ZnO/Mg₀.₂₅Cd₀.₀₆₂₅Zn₀.₆₈₇₅O heterojunction, strained to Cd₀.₂₅Zn₀.₇₅O (0001) | ML-HSE06 + SOC (remark: this method failed a lab check) | conduction band offset Ec(second layer) − Ec(first layer) 0.19 eV
ZrNi₃/AlN(10-10) metal-semiconductor junction | ML-r2SCAN meta-GGA | energy per unit interface area 1.90 J/m^2
B₇HP in Pnma, orthorhombic, (010) facet | ML-r2SCAN meta-GGA | ionization potential 5.32 eV
a-HfO₂/crystalline AuMo interface | ML-r2SCAN meta-GGA (remark: a learned potential made the glass) | work of separation W_sep without relaxation 1.91 J/m^2
a-Te-Ge-Sb (20 at.% Ge and 11 at.% Sb, balance Te) | ML-r2SCAN+D3 (remark: a learned potential made the glass) | formation energy per atom 0.05 eV/atom
Y₂Ni₃Sn in R-3m, rhombohedral | ML-HSE06 hybrid DFT | estimated band-gap energy 0.00 eV
hexagonal Mg(0001)/orthorhombic AlTaO₄(010) interface | ML-r2SCAN+rVV10 with HSE06 band edges (remark: this method failed a lab check) | Schottky barrier to the conduction band 0.50 eV
pyrite-type PtAs₂(100) on top of trirutile MgSb₂O₆(001) | ML-r2SCAN+rVV10 (remark: this method failed a lab check) | work of separation per unit area 1.90 J/m^2
α-FeSi2 on 3C-SiC(001) | ML-r2SCAN meta-GGA | energy per unit interface area 2.02 J/m^2
Ag₂HgGeSe₃Te in Cm, monoclinic, point defect V_{Te} | ML-r2SCAN+rVV10 with HSE06 band edges (remark: further charges may be stable) | acceptor ionization energy (0/-1) 0.39 eV
SnGeO₄ in I4₁md, tetragonal, point defect Ge_{Sn} | ML-r2SCAN with HSE06 band edges (remark: further charges may be stable) | donor level (+1/0) above Ev 0.44 eV
Cs₂Sr₂TeSe₂ in P2, monoclinic | ML-GW (G0W0@HSE06) | estimated band-gap energy 4.00 eV
LiMg2FeH7 in P63/mmc, interstitial Li | ML-r2SCAN with HSE06 band edges (remark: further charges may be stable) | donor level (+1/0) above Ev 3.91 eV
TlInSe2 in R-3m, at 300 K | ML-r2SCAN+rVV10 | kL (no isotope scattering) 1.08 W m-1 K-1
YIn₂(BO₃)₃ in P-3c1, trigonal, (10-14) facet | ML-r2SCAN meta-GGA | ionization potential 6.63 eV
AcTlGa₁₄Te₁₆Se₈ in P-1, triclinic | ML-r2SCAN meta-GGA | B0 19.9 GPa